# Estimates from a network trained on simulations for materials that may not exist (not simulated directly)

ordered ZnSe₀.₅S₀.₅ (space group I4̄2d, no. 122) / ML-r2SCAN+rVV10 / predicted band gap 2.28 eV
Sc₄Ge₄Te₃Se (space group Immm, no. 71) / ML-r2SCAN+rVV10 / predicted band gap 0.00 eV
BaCa₁₂LaYMg (space group Pnnm, no. 58) / ML-r2SCAN / predicted band gap 0.00 eV
Th₂Mn₃Ga (space group Pmm2, no. 25) / ML-r2SCAN / predicted band gap 0.00 eV
Sn4Ir5As5 (space group P4/mnc) / ML-PBEsol / predicted band gap 0.00 eV
NaCuUS₃ (space group Cmcm, no. 63) / ML-r2SCAN / predicted band gap 0.43 eV
CaSn₄Te₅ (space group R3̄m, no. 166) / ML-r2SCAN / predicted band gap 0.51 eV
ZnI₂·4H₂O (space group P2₁/c, no. 14) / ML-r2SCAN+U+rVV10 / predicted band gap 3.87 eV
Ag₅Pt₁₉P₁₂ (space group P6̄2m, no. 189) / ML-r2SCAN / predicted band gap 0.00 eV
K₄BP₂Cl (space group Pm, no. 6) / ML-r2SCAN / predicted band gap 1.89 eV
MgCrO₃ (space group Pnma, no. 62) / ML-r2SCAN+U / predicted band gap 0.22 eV
Ag₆AuGe (space group Amm2, no. 38) / ML-r2SCAN / predicted band gap 0.00 eV
CaIr₂Zn₉ (space group I4₁/amd, no. 141) / ML-r2SCAN / predicted band gap 0.00 eV
Al₃Zn₂CoAgF₁₇ (space group Pna2₁, no. 33) / ML-r2SCAN+U / predicted band gap 0.88 eV
TiN (space group P63/mmc) / ML-revTPSS / predicted band gap 0.00 eV
CaPb₂Y₇Bi₆Te₂₄ (space group R3m, no. 160) / ML-r2SCAN+rVV10 / predicted band gap 0.00 eV